| crystal | symmetry | theory | TD derived from the average phonon frequency [K] |
|---|---|---|---|
| EuBeAsF | P4/nmm, #129 | ML-DFT-r2SCAN | 451 |